# Neural-network predictions for known or invented materials (not first-principles results)

Na3Y4SbP2O15 in #12 by ML-r2SCAN shifted to the HSE06 gap => long-wavelength Δn 0.021
K2Hf(NH2)6 in #167 by ML-r2SCAN shifted to the HSE06 gap => long-wavelength Δn 0.027
KSm2Ga5Ag4Te13 in #63 by ML-r2SCAN+rVV10 shifted to the HSE06 gap => long-wavelength Δn 0.08
CdIBr in #62 by ML-r2SCAN shifted to the HSE06 gap+SOC => long-wavelength Δn 0.07
BaIn4O7 in #15 by ML-r2SCAN+U shifted to the HSE06 gap => long-wavelength Δn 0.03
Mg2TaPt3Sb3 in #9 by ML-r2SCAN shifted to the HSE06 gap => long-wavelength Δn 0.06
NpI2Cl2 in #65 by ML-r2SCAN+rVV10 shifted to the HSE06 gap => long-wavelength Δn 0.3
C11H10Br4O in Aea2 by ML-r2SCAN+rVV10 shifted to the HSE06 gap => long-wavelength Δn 0.21
SiSn2Te3Se3 in #143 by ML-r2SCAN shifted to the HSE06 gap+SOC => long-wavelength Δn 0.20
Si2P2S6 in #7 by ML-r2SCAN+rVV10 shifted to the HSE06 gap => long-wavelength Δn 0.19
MgSc3NOF12 in #4 by ML-r2SCAN+rVV10 shifted to the HSE06 gap => long-wavelength Δn 0.09
YSbO3 in R3m by ML-r2SCAN shifted to the HSE06 gap => long-wavelength Δn 0.04
BaCr2WO8 in #2 by ML-r2SCAN+U shifted to the HSE06 gap => long-wavelength Δn 0.21
CaEr2Te4 in #62 by ML-r2SCAN shifted to the HSE06 gap => long-wavelength Δn 0.07
PuInCrO6 in #5 by ML-r2SCAN+U+rVV10 shifted to the HSE06 gap => long-wavelength Δn 0.3
TlSr2IO6 in #146 by ML-r2SCAN shifted to the HSE06 gap => long-wavelength Δn 0.025
Na2SrCoV2O8 in #147 by ML-r2SCAN+U shifted to the HSE06 gap => long-wavelength Δn 0.026
Ti9GeO20 in #1 by ML-r2SCAN+U shifted to the HSE06 gap => long-wavelength Δn 0.11
K6CoF8 in #166 by ML-r2SCAN+U shifted to the HSE06 gap => long-wavelength Δn 0.003
MoCaMgF7 in #14 by ML-r2SCAN+U shifted to the HSE06 gap => long-wavelength Δn 0.014
Tb2GeGa2O8 in Pbcn by ML-r2SCAN shifted to the HSE06 gap => long-wavelength Δn 0.023
CsSrPuO4 in #107 by ML-r2SCAN shifted to the HSE06 gap => long-wavelength Δn 0.09
Mg15Sc4Sn3Te18Se6 in C2/c by ML-r2SCAN+rVV10 shifted to the HSE06 gap => long-wavelength Δn 0.10
Ca3MgBi4As4O20 in #5 by ML-r2SCAN shifted to the HSE06 gap => long-wavelength Δn 0.05
C20H10CoN12 in #2 by ML-r2SCAN shifted to the HSE06 gap+SOC => long-wavelength Δn 0.3
K2HfI6 in #162 by ML-r2SCAN+rVV10 shifted to the HSE06 gap => long-wavelength Δn 0.014
Sr3WN4 in #62 by ML-r2SCAN shifted to the HSE06 gap => long-wavelength Δn 0.03
Ca4MnTaO8 in #65 by ML-r2SCAN+U shifted to the HSE06 gap => long-wavelength Δn 0.07
CaGeTe2 in #166 by ML-r2SCAN shifted to the HSE06 gap => long-wavelength Δn 0.15
SbH15C4S4N8O2 in #2 by ML-r2SCAN+rVV10 shifted to the HSE06 gap => long-wavelength Δn 0.26
Cs2GeI2Cl2 in #139 by ML-r2SCAN+rVV10 shifted to the HSE06 gap => long-wavelength Δn 0.19
BaICl in #62 by ML-r2SCAN shifted to the HSE06 gap+SOC => long-wavelength Δn 0.019